Neural-network predictions for materials that may not exist (not first-principles results).

We ran ML-HSE06 on glassy Ga₂₆Ge₂₇Te₁₆Se₃₁ (remark: a learned potential made the glass) and found that its predicted gap without tail states is 1.84 eV.